These calculated values have been blurred a little, so none is exact

Crystal & System & Theory & E_C − ε(0/-1) [eV] \\
\hline
polar orthorhombic HfO2 & Al replacing a Hf atom & approximate HSE06 & 5.04 \\